README: all listed values are machine-learned estimates of what the stated method would give and should not be cited as calculations or measurements. Some random noise has been added.

ML-estimated HSE06 predicts the defect binding energy (pair and separate parts all uncharged, positive means bound) for O on the S sublattice as a nearest neighbour of an extra Mn atom on the monolayer in monolayer MoS2 to be about 0.6 eV.
The ML-estimated r2SCAN result for the segregation energy (final minus initial energy as the dopant leaves the semiconductor interior for the best interface site) of Pd at an interstitial site placed at the NiP3-on-Si(110) interface (remark: an idealized interface) is about -1.4 eV.
Property: best-site segregation energy (interface minus semiconductor interior); system: the Co interstitial in the interfacial region of C49-TiSi2/Ge(110) (remark: an idealized interface); ML-estimated r2SCAN value: -3.0 eV.
Note on a single Mo interstitial at the Li/Ge(111) interface (remark: an idealized interface): segregation energy (negative when the best interface site is more stable than a site inside the semiconductor) with ML-estimated r2SCAN is about -1.5 eV.
At the ML-estimated r2SCAN+rVV10 level, the film-substrate work of separation (including relaxation, with the impurity remaining on the surface where it is more stable) for Rh(111) in contact with HfO2(001) (baddeleyite structure) across an interface containing 5.1 atoms of S per square nanometre (remark: this method failed a lab check: a work of adhesion's change between two substrates) is 0.3 J/m2.
ML-estimated r2SCAN puts the impurity-modified work of separation for the Mg(0001)/HfO2(-111) (baddeleyite structure) stack with 5.7e14 atoms/cm² of F between the layers (remark: not checked against measurements) at about 0.99 J/m².
We consider a single Pt atom replacing Ge with Se occupying one Ge site as its nearest neighbour in SiGe, ordered as zinc blende (the real alloy is random) (remark: all defects neutral), for which the ML-estimated HSE06 defect-defect binding energy is about 1.5 eV.
For the relaxed separation energy per unit area of a layer of CuAu(101) on a substrate of rhombohedral perovskite-type LaAlO3(10-10) with 2.9e14 atoms/cm² of Cr sandwiched between them (remark: this method failed a lab check: a work of adhesion's change between two substrates), ML-estimated r2SCAN+rVV10 yields 1.5 J/m2.
